Surrogate-model predictions for materials that may not exist (not calculations)

| Compound | Functional | Remark | E$_{form}$ [eV atom⁻¹] |
|---|---|---|---|
| a-SiTaAlO$_{x}$N$_{y}$ (Si:Ta:Al = 58:25:17, O:N = 73:27) | ML-DFT (r2SCAN) | a learned potential made the glass | -2.35 |
| a-Mg$_{0.45}$Si$_{0.38}$Al$_{0.17}$O$_{1.465}$ | ML-DFT (r2SCAN) | a learned potential made the glass | -2.96 |